Approximate values from a learned model for materials that may not exist

1. face-centered cubic gold(110) covered by hexagonal hafnium(10-11), coincidence cell 2: ML-r2SCAN+rVV10 (remark: this method failed a lab check) interfacial work of separation 4.21 J/m^2
2. cubic ruthenium disulfide (100) covered by cubic germanium telluride (100): ML-r2SCAN+rVV10 (remark: this method failed a lab check) interfacial work of separation 1.08 J/m^2
3. sulvanite-type copper vanadium selenide (100) covered by hexagonal cobalt(10-10): ML-r2SCAN+rVV10 (remark: this method failed a lab check) interfacial work of separation 1.53 J/m^2
4. hcp erbium(0001) covered by rhombohedral trinickel diselenide (01-12): ML-r2SCAN+rVV10 (remark: this method failed a lab check) interfacial work of separation 3.52 J/m^2
5. hexagonal Hf<sub>3</sub>Al<sub>3</sub>C<sub>5</sub>(0001) covered by tetragonal dimolybdenum nitride (001): ML-r2SCAN+rVV10 (remark: this method failed a lab check) interfacial work of separation 3.21 J/m^2
6. titanium disilicide (001) (Fddd) covered by orthorhombic bismuth oxysulfide (021): ML-r2SCAN+rVV10 (remark: this method failed a lab check) interfacial work of separation 1.38 J/m^2
7. F-43m AlP(110) on P63/mmc Ru(10-10): ML-r2SCAN+rVV10 (remark: this method failed a lab check) interfacial work of separation 3.32 J/m^2
8. cubic strontium titanate (110) covered by hexagonal molybdenum ditelluride (0001): ML-r2SCAN+rVV10 (remark: this method failed a lab check) interfacial work of separation 0.33 J/m^2